# Neural-network predictions for possibly hypothetical materials

At the ML-HSE06 level, the O vacancy in Ba7SiB6O18 [R-3] (remark: further charges may be stable) shows a (0/-) level relative to the valence band maximum of 5.7 eV.
At the ML-r²SCAN with HSE06 band edges level, the Bi vacancy in BiGaIr2Zr2 [I-42d] (remark: further charges may be stable) shows a (0/-) level relative to the valence band maximum of 0.6 eV.
At the ML-HSE06 level, the S vacancy in PdS2 [P-3m1] (remark: further charges may be stable) shows a (0/-) level relative to the valence band maximum of 0.4 eV.
According to ML-HSE06, substitutional C on the N site in WSr3N4 [Pmn21] (remark: further charges may be stable) has a (0/-) level relative to the valence band maximum of 1.5 eV.